Surrogate-model predictions

ML-r²SCAN+rVV10 predicts that a Zr3AlN(001)/Ta2Si(101) stack has a work of separation of 3.63 J/m². ML-r²SCAN+rVV10 gives a HfSi2(001)/AlN(11-20) stack (remark: this method failed a lab check: work of separation) a work of separation of 2.03 J/m². ML-r²SCAN+rVV10 gives P42/mnm IrO2(100) on Cmcm NbB(001) a work of separation of 4.98 J/m². ML-r²SCAN+rVV10 gives a Ga(010)/Sc2Si2O7(110) stack (remark: this method failed a lab check: a work of adhesion's change between two substrates) a work of separation of 0.55 J/m². ML-r²SCAN+rVV10 predicts that a PaAs2(001)/PtSn(10-10) stack has a work of separation of 1.07 J/m². ML-r²SCAN+rVV10 predicts that a Li2Te(111)/ZrMo2O8(20-1) stack has a work of separation of 0.7 J/m². ML-r²SCAN+rVV10 predicts that a TaS2(0001)/Nb2C(100) stack has a work of separation of 2.51 J/m². ML-r²SCAN+rVV10 predicts that a Cu(111)/MgCu2(111) stack has a work of separation of 3.41 J/m². ML-r²SCAN+rVV10 gives R-3c FeBO3(10-14) on Fm-3m Rb2S(111) a work of separation of 0.58 J/m². ML-r²SCAN+rVV10 gives Pbcn W2C(101) on Pm-3m TiRu(100) a work of separation of 5.69 J/m². ML-r²SCAN+rVV10 gives a HfTe5(010)/CsPbF3(110) stack (remark: this method failed a lab check: work of separation) a work of separation of 0.22 J/m². ML-r²SCAN+rVV10 gives an Ag3Sn(001)/Cd(0001) stack a work of separation of 1.2 J/m². ML-r²SCAN+rVV10 gives CuAu(101) on BN(0001) (layered boron nitride structure) (remark: this method failed its lab check) a work of separation of 0.44 J/m². ML-r²SCAN+rVV10 predicts that an YCuS2(100)/cubic GeTe(100) stack has a work of separation of 0.34 J/m². ML-r²SCAN+rVV10 predicts that a Ti2AlN(10-10)/Ti2N(110) stack has a work of separation of 3.06 J/m². ML-r²SCAN+rVV10 gives a NiSi(001)/RbNdSe2(10-11) stack (remark: this method failed a lab check: work of separation) a work of separation of 0.84 J/m².